crystal	space group	method	valence-band spin-splitting strength αv [eV Å]
monoclinic In2S5	C2/c	ML-r2SCAN + spin-orbit coupling	0.0000
tetragonal K2GeI2Br2	I4/mmm	ML-r2SCAN + spin-orbit coupling	0.0000
monoclinic Cs2Ca2US6	C2/m	ML-r2SCAN + spin-orbit coupling	0.0000
Sr(HCl2)2	Fddd	ML-r2SCAN + spin-orbit coupling	0.0000
monoclinic SiPd3I3Br3F3	P2/c	ML-r2SCAN + spin-orbit coupling	0.0000
monoclinic AgAu2F8	P21/c	ML-r2SCAN + spin-orbit coupling	0.0000
triclinic Sr2SbS4	P-1	ML-r2SCAN + spin-orbit coupling	0.0000
FrSrSb	P4/nmm	ML-r2SCAN + spin-orbit coupling	0.0000
orthorhombic calcium thiogallate	Cccm	ML-r2SCAN + spin-orbit coupling	0.0000
triclinic C4H9CaF2Al3O11	P-1	ML-r2SCAN + spin-orbit coupling	0.0000
rhombohedral Ga2Hg2SeS7	R3	ML-r2SCAN + spin-orbit coupling	0.1532
C9H18S4O2	P-1	ML-r2SCAN + spin-orbit coupling	0.0000
orthorhombic PbYCuSe3	Cmcm	ML-r2SCAN + spin-orbit coupling	0.0000
orthorhombic CsScF4	Ama2	ML-r2SCAN + spin-orbit coupling	0.0822
tetragonal VZn2Cu4TcSn2S12	I-42m	ML-r2SCAN + spin-orbit coupling	0.0828
monoclinic Sr2Zn2AsPO	Cm	ML-r2SCAN + spin-orbit coupling	0.0925